Read every value below as a machine-learned estimate of what the stated method would give, not as a calculation or measurement. Some random noise has been added.

As for a vacant sulfur site next to arsenic replacing zinc in cubic zinc sulfide, the binding energy of the complex (neutral defects, positive = bound) with ML-hybrid DFT (HSE06) comes out at about 3.1 eV.
For reference, the ML-hybrid DFT (HSE06) binding energy of the complex (neutral defects, isolated defects minus complex) for the Zn-Li pair (Zn_{i}–Li_{i}) in tetragonal tin monoxide is about 0.7 eV.
The binding energy E$_b$ (positive if bound) for neutral pair from neutral constituents that ML-hybrid DFT (HSE06) assigns to Cr on Ga's site next to S on P's site in zinc-blende GaP (F-43m) is about 0.3 eV.
The binding energy of the complex for neutral defects (isolated defects minus complex) for the vacancy–Au complex (V_O–Au_Ti) in anatase (TiO2), according to ML-hybrid DFT (HSE06), is 3.69 eV.
